| crystal | symmetry | functional | remark | result |
|---|---|---|---|---|
| TeS<sub>3</sub> | P-1 | ML-r2SCANh | - | ε<sub>inf</sub> 6.68 |
| a-Si<sub>0.77</sub>Sr<sub>0.23</sub>O<sub>1.77</sub> | - | ML-DFT (r2SCAN) | a learned potential made the glass | formation energy -3.02 eV/atom |